Surrogate-model predictions

Within surrogate r2SCAN+rVV10, CoGe₂ (110) on BaNbO₃ (100) is found to have a work of interfacial separation of 2.1 J/m².
I-43d Sc4C3(110) on Fm-3m SrF2(111) was studied in surrogate r2SCAN+rVV10, where its work of interfacial separation equals 1 J/m².
Within surrogate r2SCAN+rVV10, Sc₂C (011̄1) on AuSn₄ (110) is found to have a work of interfacial separation of 1.9 J/m².
Ru (101̄0) on Hf₅Te₄ (110) was studied in surrogate r2SCAN+rVV10, where its work of interfacial separation equals 2.7 J/m².
Within surrogate r2SCAN+rVV10, CuMnAs (100) on Pd (100) is found to have a work of interfacial separation of 3.6 J/m².
ZrMo₂ (111) on Si₂N₂O (100) was studied in surrogate r2SCAN+rVV10 (remark: this method failed a lab check: work of separation), where its work of interfacial separation equals 3.9 J/m².
Within surrogate r2SCAN+rVV10, Ta₂Te₃ (201̄) on TaB (010) is found to have a work of interfacial separation of 2 J/m².
Within surrogate r2SCAN+rVV10, Bi₂Ru₂O₇ (100) on NiB (010) is found to have a work of interfacial separation of 1.3 J/m².
Be (101̄1) on YNbO₄ (010) was studied in surrogate r2SCAN+rVV10 (remark: this method failed a lab check: work of separation), where its work of interfacial separation equals 1 J/m².
GeF₂ (100) on AgAlS₂ (110) was studied in surrogate r2SCAN+rVV10, where its work of interfacial separation equals 0.4 J/m².
cubic La (100) on CuAl₂ (101) was studied in surrogate r2SCAN+rVV10, where its work of interfacial separation equals 2.5 J/m².
Ag(001) on TaC(110) (rock salt structure) was studied in surrogate r2SCAN+rVV10 (remark: this method has passed no lab check, and failed one on pairs that react), where its work of separation (WoS) equals 2.5 J/m².
Zr (101̄0) on ScAlCO (011̄2) was studied in surrogate r2SCAN+rVV10 (remark: this method failed a lab check: work of separation), where its work of interfacial separation equals 2.4 J/m².
Within surrogate r2SCAN+rVV10, bcc W (110) on Ge₂As₂Te₅ (0001) (remark: this method failed a lab check: work of separation) is found to have a work of interfacial separation of 2 J/m².
Within surrogate r2SCAN+rVV10, ThTe (100) on Pd₂₀Te₇ (011̄2) is found to have a work of interfacial separation of 4.2 J/m².
Within surrogate r2SCAN+rVV10, LaRh₂ (100) on Ti (0001) is found to have a work of interfacial separation of 4.2 J/m².
Ta₂AlC (0001) on RbH (110) was studied in surrogate r2SCAN+rVV10 (remark: this method failed a lab check: work of separation), where its work of interfacial separation equals 0.6 J/m².
PtIn₂ (111) on HfIr₃ (110) was studied in surrogate r2SCAN+rVV10, where its work of interfacial separation equals 3.4 J/m².
ErMg (100) on Ho₂O₃ (100) was studied in surrogate r2SCAN+rVV10 (remark: this method failed a lab check: work of separation), where its work of interfacial separation equals 2.6 J/m².
Within surrogate r2SCAN+rVV10, CoSi₂ (111) on RbTbS₂ (101̄4) (remark: this method failed a lab check: work of separation) is found to have a work of interfacial separation of 0.8 J/m².
Nb₅Ge₃ (110) on BaI₂ (101) was studied in surrogate r2SCAN+rVV10 (remark: this method failed a lab check: work of separation), where its work of interfacial separation equals 0.9 J/m².
Ta₂N (0001) on Ti (101̄0) was studied in surrogate r2SCAN+rVV10, where its work of interfacial separation equals 5.1 J/m².
Within surrogate r2SCAN+rVV10, Pt₂Si (101) on Ti₉Se₂ (010) is found to have a work of interfacial separation of 2.7 J/m².
Fm-3m Ir(110) on Cmc21 MoP2(010) was studied in surrogate r2SCAN+rVV10, where its work of interfacial separation equals 3.7 J/m².